Estimated by a model fitted to DFT

Cr$_3$C (010) on CuAlSe$_2$ (101)
functional: ML-predicted r2SCAN+rVV10
remark: this method failed a lab check: work of separation
work of separation: 2.97 J/m²

NiMnSb (111) on Pt (111)
functional: ML-predicted r2SCAN+rVV10
work of separation: 4.43 J/m²

Mg$_2$Si (110) on SnO (001)
functional: ML-predicted r2SCAN+rVV10
work of separation: 0.41 J/m²

LaTe (100) on V$_2$AlC (0001)
functional: ML-predicted r2SCAN+rVV10
work of separation: 2.14 J/m²